Crystal, Space group, System, Method, Result
P₁₀Si₇Sr, P1, (1 0 -1) face, ML-r2SCAN+rVV10, ionization potential 5.02 eV
Ge₇Si₆Sn₂, C222₁, -, ML-r2SCAN+rVV10, enthalpy of formation 0.05 eV/atom